Estimated by a model fitted to DFT

compound & theory & remark & work of separation [J/m²] \\
\hline
R-3m Bi(01-12) on P63/mmc BaNiO3(10-10) & ML-r2SCAN+rVV10 & this method failed a lab check: work of separation & 0.39 \\
V (110) coating on ilmenite-type ZnTiO3 (10−14) & ML-r2SCAN+rVV10 & this method failed a lab check: a work of adhesion's change between two substrates & 3.18 \\
Fd-3m LaRh2(111) on P-31m PbSb2O6(11-20) & ML-r2SCAN+rVV10 & this method failed a lab check: work of separation & 2.68 \\
PbTe (111)/SnO2 (100) & ML-r2SCAN+rVV10 & - & 0.51 \\